Estimates for ideal, clean interfaces

Formula	Theory	Remark	Interfacial work of separation [J/m²]
R-3 manganese titanate (01-12) covered by Pnma distrontium silicide (001)	ML-predicted r2SCAN+rVV10	-	1.3
I41/amd thorium silicate (100) covered by Pmn21 tungsten ditelluride (001)	ML-predicted r2SCAN+rVV10	this method failed a lab check: work of separation	0.38
Co(0001) on ZrN(001) (rock salt structure)	ML-predicted r2SCAN+rVV10	this method has passed no lab check, and failed one on pairs that react	2.91
P4/mmm MnIr(110) on Fd-3m MgSc2S4(100)	ML-predicted r2SCAN+rVV10	this method failed a lab check: work of separation	1.85
C2/c zirconium molybdate (20-1) covered by R-3m antimony(0001)	ML-predicted r2SCAN+rVV10	this method failed a lab check: work of separation	0.48
Pnma scandium aluminate (100) covered by Pm-3m ruthenium aluminide (110)	ML-predicted r2SCAN+rVV10	this method failed a lab check: work of separation	1.67
I4/mcm Ta2Si(211) on Im-3m Mo(110)	ML-predicted r2SCAN+rVV10	-	5.48
I4/mcm pentatantalum trisilicide (110) covered by Fm-3m mercury polonide (110)	ML-predicted r2SCAN+rVV10	-	2.84
P63/mmc hafnium(0001) covered by Fm-3m copper(110)	ML-predicted r2SCAN+rVV10	-	3.83
C2/m Pt3Si(11-1) on Pnma Sr2Sn(100)	ML-predicted r2SCAN+rVV10	this method failed a lab check: work of separation	2.27
ruthenium(0001) bonded to lanthanum phosphate (001)	ML-predicted r2SCAN+rVV10	this method failed a lab check: a work of adhesion's change between two substrates	0.96
P4/nmm bismuth oxybromide (001) covered by P63/mmc dysprosium(10-10)	ML-predicted r2SCAN+rVV10	this method failed a lab check: work of separation	1.21
P63/mmc manganese bismuth (10-10) covered by I4/mcm copper dialuminide (110)	ML-predicted r2SCAN+rVV10	-	1.26
R-3m NaInS2(10-14) covered by Cmcm SrSn(111)	ML-predicted r2SCAN+rVV10	this method failed a lab check: work of separation	0.69
Pnma hafnium monosilicide (110) covered by Pm-3m VIr3(100)	ML-predicted r2SCAN+rVV10	-	4.83
CuAu(101) bonded to rutile-type silica(110)	ML-predicted r2SCAN+rVV10	this method failed a lab check: a work of adhesion's change between two substrates	0.7